# Approximate values from a learned model for materials that may not exist (not calculations)

ML-r2SCAN+rVV10 run on non-crystalline lanthanum phosphorus oxide (P/(La+P) = 0.28) (remark: a learned potential made the glass) finished: E_form = -3.5 eV/atom
ML-HSE06 run on Rb2U3NbO12 (#12), (131) facet, from the bulk band edges finished: ionisation energy = 6.2 eV